# Predictions of a model fitted to DFT for known or invented materials

## Ag2SnBr6 [R-3, rhombohedral]
ML-r2SCAN+rVV10 shifted to the HSE06 gap results
refractive index at long wavelengths: 2.11

## ScAu4Zn6 [P-6m2]
ML-DFT (r2SCAN) results
interband ε2 (0.75 eV): 81